Provenance: each value below was estimated by a machine-learned model emulating the named method, and none was calculated or measured. Some random noise has been added.

The binding energy (positive if they attract) (between neutral defects) that ML-estimated HSE06 assigns to the B-Bi pair (B_Ti–Bi_O) in rutile O₂Ti (#136) is 3.24 eV.
For germanium-site bismuth paired with a titanium interstitial in quartz-type germanium dioxide, ML-estimated HSE06 gives the E_b (neutral defects, isolated defects minus complex) as 3.4 eV.
We consider vanadium incorporated on the Ca sublattice complexed with Br incorporated on the F sublattice in fluorite calcium difluoride, for which the ML-estimated HSE06 binding energy (positive if they attract) (between neutral defects) is about 0.95 eV.
The binding energy (positive if they attract) (between neutral defects) for the C(O)-O(i) associate in rutile O2Ti (P42/mnm), according to ML-estimated HSE06, is 3.7 eV.
For a nearest-neighbor Sc_In–Nb_i pair in CuAu-I ordered InGaAs2 (compositionally ordered alloy), we find the ML-estimated HSE06 complex binding energy for neutral defects (positive means attraction) to be 0.8 eV.
The neutral complex binding energy obtained with ML-estimated HSE06 for the first-neighbour pair formed by a single Si atom replacing Mo and one O atom adsorbed on the sheet in 1L MoSe₂ is 2.0 eV.
This section concerns the C-W pair (C_i–W_i) in bixbyite In2O3, whose binding energy (positive if they attract) (between neutral defects) in ML-estimated HSE06 is about 1.9 eV.
The ML-estimated HSE06 number for the association energy (neutral pair from neutral constituents, energy cost of separating the pair) of interstitial Mo paired with Cl substituting for S in cubic ZnS is about 0.5 eV.
ML-estimated HSE06 puts the binding energy (energy released when two neutral defects form a neutral pair) for the 1NN complex of the Na_Mo substitutional defect with an added Ru atom on top of the layer in 1L MoS₂ at about 2.4 eV.
For the sulfur-ruthenium pair (S_Se–Ruᵢ) in 2H-WSe₂, we find the ML-estimated HSE06 binding energy (positive if they attract) (between neutral defects) to be about 0.51 eV.
Within ML-estimated HSE06, the association energy for neutral defects (positive if bound) for Sb on Sc's site next to interstitial Cl in cubic Sc2O3 (Ia-3) comes to about 4.4 eV.
If you need the pairing energy for neutral pair from neutral constituents (energy released on pairing) for interstitial H next to interstitial Sc in InGaZnO4 (P2/m, an ordered alloy), ML-estimated HSE06 gives 0.13 eV.
